Estimates for ideal, clean interfaces

Crystal; Method; Remark; Work of separation per unit area [J m⁻²]
P63/mmc RhTe(10-10) on R-3c GaF3(10-14); ML-predicted r²SCAN+rVV10; this method failed a lab check: work of separation; 0.4
rhombohedral TlErS₂ (0001)/hexagonal Si₃N₄ (0001) junction; ML-predicted r²SCAN+rVV10; -; 0.7
hcp Lu (10-10)/orthorhombic CaTi₂O₄ (021) junction; ML-predicted r²SCAN+rVV10; -; 3.4
Pm-3m CoAl(110) on P63mc InN(11-20); ML-predicted r²SCAN+rVV10; this method failed a lab check: work of separation; 2.3
P63/mmc Zn(0001) on Pm-3m Ti3AlN(110); ML-predicted r²SCAN+rVV10; -; 3.2
tetragonal CaO₂ (001)/eulytite-type Bi₄Ge₃O₁₂ (100) junction; ML-predicted r²SCAN+rVV10; -; 0.3
CsCl-type HoHg (111)/rhombohedral Bi₄Se₃ (0001) junction; ML-predicted r²SCAN+rVV10; -; 2.5
tetragonal Ta₂Se (001)/tetragonal WO₃ (001) junction; ML-predicted r²SCAN+rVV10; this method failed a lab check: work of separation; 0.4
fcc Au (100)/α-Th (100) junction; ML-predicted r²SCAN+rVV10; -; 3.2
orthorhombic LaRh (010)/monoclinic Co₂Al₉ (001) junction; ML-predicted r²SCAN+rVV10; -; 2
fcc Pt (110)/monoclinic Cu₂GeSe₃ (010) junction; ML-predicted r²SCAN+rVV10; this method failed a lab check: work of separation; 2.6
B2 HoRh (111)/orthorhombic CaB₂O₄ (001) junction; ML-predicted r²SCAN+rVV10; this method failed a lab check: work of separation; 1
Pbcn W2C(101) on I4/mmm Gd2BiO2(101); ML-predicted r²SCAN+rVV10; -; 2.6
orthorhombic Si₂N₂O (010)/trigonal Se (10-10) junction; ML-predicted r²SCAN+rVV10; -; 0.6
hexagonal Ni₃N (0001)/orthorhombic PtF₄ (010) junction; ML-predicted r²SCAN+rVV10; this method failed a lab check: work of separation; 3.1
P63/mcm Zr5Si3(10-10) on R32 Ni3S2(10-11); ML-predicted r²SCAN+rVV10; -; 3.3